Surrogate-model predictions

Calculations on Fd-3m ZnAl2O4(111) on Pnna BiTaO4(010) with ML-estimated r²SCAN+rVV10 yield an interfacial work of separation of 2.29 J/m2.

With ML-estimated r²SCAN+rVV10, we obtain for a film of P4/mbm Hf3Si2 (111) on P4/mmm NbRu (111) an interfacial work of separation of 4.46 J/m2.